Calculated results with some random noise added

compound & space group & case & functional & remark & result \\
\hline
CaF2 & Fm-3m & Ag migration by the interstitial mechanism, fluorite-type, charge 0, unpaired electrons: 1 & approximate DFT-r2SCAN & - & migration barrier for 3D percolation 0.92 eV \\
zinc-blende SiGe & #216 & Ge-site vacancy paired with a P-on-Ge substitution (V_{Ge}–P_{Ge}), chemically ordered alloy & approximate DFT-HSE06 & P_Ge–v_Ge(+1) can rearrange into a lower defect; P_Ge–v_Ge can rearrange into a lower defect; v_Ge(0) can rearrange into a lower defect & complex binding energy (energy released on pairing) for (P_{Ge}–V_{Ge})⁺¹ from P_{Ge}⁺¹ + V_{Ge}⁰ -0.32 eV \\
romarchite (tin monoxide) & - & Na-on-Sn substitution paired with an In-on-Sn substitution (Na_{Sn}–In_{Sn}) & approximate DFT-HSE06 & - & complex binding energy (energy released on pairing) for neutral defects 0.59 eV \\
A-lanthanum oxide & - & La-site vacancy paired with an Al-on-La substitution (V_{La}–Al_{La}) & approximate DFT-HSE06 & the host may rearrange around Al_La–v_La(-1); Al_La–v_La can rearrange into a lower defect & transition level (−1/−3) above Ev 1.86 eV \\
gallium arsenide & - & Mg-on-Ga substitution paired with a Cu-on-Ga substitution (Mg_{Ga}–Cu_{Ga}) & approximate DFT-HSE06 & - & triple acceptor level (−2/−3) above Ev 1.43 eV \\
ferroelectric orthorhombic hafnium oxide & - & Zr-on-Hf substitution paired with a Sr-on-Hf substitution (Zr_{Hf}–Sr_{Hf}) & approximate DFT-HSE06 & - & transition level (0/−2) above Ev 0.82 eV \\
BAs & F-43m & F migration by the interstitial mechanism, zinc-blende, charge +1 & approximate DFT-r2SCAN & At the lowest form or the saddle a carrier is only weakly bound, and spreads over much of the supercell; The program warned of excitonic_instability at the lowest form or on the highest hop, so an electronic state may not be the lowest & migration barrier for 3D percolation 2.05 eV \\
HZO & #7 & O self-interstitial paired with the O self-interstitial (O_{i}–O_{i}), chemically ordered alloy & approximate DFT-HSE06 & - & transition level (+2/0) above Ev 1.53 eV \\
low quartz (silica) & - & Cu at an interstitial site paired with a Ge-on-Si substitution (Cu_{i}–Ge_{Si}) & approximate DFT-HSE06 & the host may rearrange around Ge_Si–Cu_i(-1); the host may rearrange around Cu_i(-1) & complex binding energy (energy released on pairing) for (Ge_{Si}–Cu_{i})⁻¹ from Ge_{Si}⁰ + Cu_{i}⁻¹ 1.85 eV \\
rutile titanium dioxide & #136 & Ti-site vacancy paired with a F-on-O substitution (V_{Ti}–F_{O}) & approximate DFT-HSE06 & sensitive to the host's soft mode; the host may rearrange around F_O–v_Ti(+1); F_O–v_Ti can rearrange into a lower defect; the host may rearrange around v_Ti(0) & complex binding energy (energy released on pairing) for (F_{O}–V_{Ti})⁺¹ from F_{O}⁺¹ + V_{Ti}⁰ 0.71 eV \\
bixbyite yttrium oxide & #206 & Ta hopping between interstitial positions, doubly positive, unpaired electrons: 3 & approximate DFT-r2SCAN & If the spin changes on the way, to 1 unpaired electrons, the barrier in r2SCAN could be as low as 2.12 eV; If the spin changes on the way, to 1 unpaired electrons, the barrier in HSE06 could be as low as 2.26 eV & migration barrier for 3D percolation 2.45 eV \\
germanium & - & In substitutional paired with a Ga substitutional (In_{Ge}–Ga_{Ge}) & approximate DFT-HSE06 & - & complex binding energy (energy released on pairing) for neutral defects -0.33 eV \\
ordered crystalline IGZO & #10 & Fe hopping between interstitial positions, triply positive, unpaired electrons: 5 & approximate DFT-r2SCAN & - & migration energy barrier along the [0 1 0] direction 1.2 eV \\
ZnS & F-43m & O migration by the vacancy mechanism, zinc-blende, on S's site, paired with a vacancy of S, charge +2 & approximate DFT-r2SCAN & - & migration barrier for 3D percolation 2.04 eV \\
zinc selenide & - & vacancy-assisted diffusion of substitutional Sc on Zn sites, singly negative & approximate DFT-r2SCAN & - & migration barrier for 3D percolation 1.37 eV \\
beta-silicon nitride & - & B-on-Si substitution paired with a B-on-Si substitution (B_{Si}–B_{Si}) & approximate DFT-HSE06 & the host may rearrange around B_Si–B_Si(+1) & complex binding energy (energy released on pairing) for (B_{Si}–B_{Si})⁺¹ from B_{Si}⁰ + B_{Si}⁰ + h⁺ 1.31 eV \\